Learned estimates of DFT results (not first-principles results)

Crystal, Symmetry, Case, Method, Remark, Result
film of V3Ir on GaN(0001), -, -, ML-r2SCAN, -, interfacial energy γ 1.49 J m-2
In0.125Ga0.875As/In0.125Al0.75Ga0.125P on GaAs(001), -, -, ML-HSE06 + spin-orbit coupling, this method failed a lab check, VBO (In0.125Ga0.875As − In0.125Al0.75Ga0.125P) 0.84 eV
Ba2PaSi2O8, P4bm, "neutral vacant O site (Va_O), O-rich", ML-r2SCAN+U, -, energy of formation 5.98 eV
Pt3Ga on O-terminated diamond(111), -, -, ML-r2SCAN with HSE06 band edges, this method failed a lab check, n-type SBH 3.84 eV
HfNbSi2N5, R3m, "Hf vacancy (Va_Hf) diffusion, ion charge: 2, path: the easiest", ML-HSE06 on a learned potential's paths, -, diffusion energy barrier 2.63 eV
interface of ZnS0.25Se0.4375Te0.3125 with GaAs grown on InP(110), -, -, ML-HSE06 + spin-orbit coupling, this method failed a lab check, VBO (ZnS0.25Se0.4375Te0.3125 − GaAs) -0.62 eV
GaN/amorphous Ga0.8Ti0.2O1.16N0.29 interface, -, -, ML-r2SCAN with hybrid band edges, a learned potential made the glass; this method failed a lab check, conduction-band offset ΔE_c (Ga0.8Ti0.2O1.16N0.29 relative to GaN) 0.68 eV
film of LaPt2 on F-terminated diamond(110), -, -, ML-r2SCAN, -, interfacial energy γ -4.16 J m-2
CrPO4, Cmcm, -, ML-r2SCAN+U, without LO-TO splitting, ω_max(Γ) 1170 cm^-1
SrH2Cl4, Fddd, (1 3 1) facet, ML-r2SCAN+rVV10, -, surface energy 0.24 J m-2
MoSi2(001) [I4/mmm] deposited on AlP(100) [F-43m], -, -, ML-r2SCAN+rVV10 with HSE06 band edges, this method failed a lab check, n-type SBH 0.95 eV
amorphous Ti54Zr38Al8 oxide, -, -, ML-r2SCAN, a learned potential made the glass, total dielectric constant (electronic + ionic) 25.4
amorphous As73Al24Ti3 oxide, -, -, ML-r2SCAN, a learned potential made the glass, predicted band gap including tail states 3.40 eV
LaAgSn, P63mc, "Ag–Sn antisite pair, charge: 0", ML-r2SCAN, -, close anti-site pair energy 1.50 eV
Cu5SnGe, P4/mmm, -, ML-r2SCAN, -, ΔH_f 0.06 eV per atom
BaP3, C2/m, Si atom occupying a P lattice site (Si_P), ML-DD-RSH-CAM, further charges may be stable, (1+/0) thermodynamic transition level above the valence band edge 0.19 eV